All values below are estimates from a machine-learned model of what the named method would give, not calculations or measurements. Some random noise has been added.

In the case of interstitial Cr where TaSi2 (CrSi2 type) meets Ge(110) (remark: an idealized interface), the bulk-to-interface transfer energy (dopant energy at the best interface site minus that in the semiconductor) from ML-estimated r²SCAN is -3.51 eV.
ML-estimated r²SCAN predicts the segregation energy (final minus initial energy as the dopant leaves the semiconductor interior for the best interface site) for one Ga atom in place of a host Ge atom at the interface between Rh and Ge(110) (remark: an idealized interface) to be -0.79 eV.
If ML-estimated r²SCAN is used for the Ga-on-Ge substitution sitting between the Y3Si5 film and the Ge(111) surface (remark: an idealized interface), the resulting segregation energy per atom (most stable interface position minus a position inside the semiconductor) is -0.4 eV.
The ML-estimated r²SCAN result for the segregation energy (dopant energy at the best interface site minus that inside the semiconductor) of an extra Ag atom between lattice sites in the interfacial region of Cr3Si/Si(001) (remark: an idealized interface) is -1.5 eV.
For interstitial Pd sitting between the CaGe2 film and the Si(111) surface (remark: an idealized interface), the energy of segregation (dopant at the optimal interface site minus dopant in the semiconductor) at the ML-estimated r²SCAN level of theory is -0.6 eV.
ML-estimated r²SCAN puts the bulk-to-interface segregation energy for substitutional Mg at the junction of WP2 and Si(111) (remark: an idealized interface) at -3.1 eV.
